Surrogate-model predictions

At the estimated r²SCAN+rVV10 level, P-3m1 CaI2(0001) on top of F-43m InSb(111)B shows a work of separation (WoS) of 0.16 J/m2.
At the estimated r²SCAN+rVV10 level, P6_3mc Ru7B3(0001) on top of Pm-3m TmMg(100) shows a work of separation (WoS) of 4.37 J/m2.
At the estimated r²SCAN+rVV10 level, P4/mmm FeNi(100) on top of I4/mmm TiAl3(001) shows a work of separation (WoS) of 3.97 J/m2.
According to estimated r²SCAN+rVV10, P4/nmm LaSF(101) on top of Pm-3m BaSnO3(100) has a work of separation (WoS) of 1.51 J/m2.
At the estimated r²SCAN+rVV10 level, P4/mmm FePt(001) on top of Immm LiC(101) (remark: this method failed a lab check: work of separation) shows a work of separation (WoS) of 2.6 J/m2.
At the estimated r²SCAN+rVV10 level, I4/mmm In(110) on top of Im-3m K(110) shows a work of separation (WoS) of 0.85 J/m2.
According to estimated r²SCAN+rVV10, I4_1/amd YSi2(001) on top of Im-3m Nb(100) has a work of separation (WoS) of 4.19 J/m2.
According to estimated r²SCAN+rVV10, Fm-3m LiF(100) on top of Fm-3m RbF(100) has a work of separation (WoS) of 0.34 J/m2.
According to estimated r²SCAN+rVV10, I-42d CuInS2(103) on top of I-42d CuGaSe2(103) has a work of separation (WoS) of 1.47 J/m2.
According to estimated r²SCAN+rVV10, Cmcm NbB(001) on R-3m Ba3P2O8(0001) (remark: this method failed a lab check: work of separation) has a work of separation (WoS) of 0.75 J/m2.
At the estimated r²SCAN+rVV10 level, Pnma Pt2Ge3(201) on top of I4/mmm Sr4As2O(001) (remark: this method failed a lab check: work of separation) shows a work of separation (WoS) of 1.26 J/m2.
At the estimated r²SCAN+rVV10 level, P-3m1 SiTe2(10-10) on Pnma Cr3C2(001) shows a work of separation (WoS) of 2.52 J/m2.
According to estimated r²SCAN+rVV10, Pa-3 PtAs2(110) on top of R-3m KHoS2(10-14) has a work of separation (WoS) of 0.7 J/m2.
According to estimated r²SCAN+rVV10, Fm-3m Ni(100) on Fm-3m Pd(110) has a work of separation (WoS) of 3.64 J/m2.
At the estimated r²SCAN+rVV10 level, P4/mmm MnGa(001) on top of P6_3/mmc Lu(10-10) shows a work of separation (WoS) of 3.34 J/m2.
At the estimated r²SCAN+rVV10 level, I4/mcm Cr5B3(001) on top of P6/mmm ScB2(11-20) shows a work of separation (WoS) of 4.85 J/m2.